Machine-learning estimates, not calculations

YCuO2 (11-20) [P63/mmc] covered by CsF (100) [Fm-3m]
functional: ML-predicted r²SCAN+rVV10
work of separation: 0.91 J m-2